Estimates, from a fitted model

# ML-estimated high-frequency dielectric constant; ML-estimated band gap [eV]; ML-estimated thermal conductivity κ [W/(m K)]; ML-estimated melting temperature [K]; ML-estimated mean atomic volume [Å³]
Se0.25Te0.75: 20 0.66 1.4 665 31.2
ScSbRuS<sub>6</sub>: 11 1.10 3.1 1167 20.2
NaAl<sub>3</sub>SiS<sub>7</sub>: 4.5 3.94 1.5 1227 21.4
ZnSnCu<sub>2</sub>S<sub>2.46</sub>Se<sub>1.54</sub> (I-4): 8.0 1.28 3.3 1206 21.1
As<sub>8</sub>S<sub>7.29</sub>O<sub>0.81</sub>: 6.8 2.25 1.1 577 24.7
ZnAs<sub>4</sub>O<sub>11</sub>: 3.2 4.17 4.2 1078 12.44
KCoCl<sub>3</sub> (Pm-3m): 2.9 3.55 1.3 754 24.1
Y<sub>3</sub>MnFeSe<sub>7</sub>: 7.7 1.00 1.2 1496 23.4
CuTiBr<sub>6</sub>: 5.2 1.50 0.9 532 28.8
ScSnF<sub>7</sub>: 2.1 7.20 4.9 1187 14.32
Sr3CaHf4O12: 4.0 5.96 2.9 2715 13.43
Na3Cr2SbO6: 4.1 2.47 2.7 1522 11.44
ZrSe<sub>0.06</sub>O<sub>1.94</sub>: 5.0 4.82 5.5 2559 11.66
KAlS<sub>2</sub> (C2/c): 3.6 4.45 2.4 1229 25.3
Sn3(BiO3)4: 5.0 3.15 2.5 1510 14.27
Sc<sub>3</sub>AgS<sub>5</sub>: 6.8 2.07 2.4 1761 20.7